# Machine-learning estimates for real and hypothetical materials (not calculations)

[ML-HSE] Be1 Te2 Zn1 (Pm): optical dielectric constant = 6.99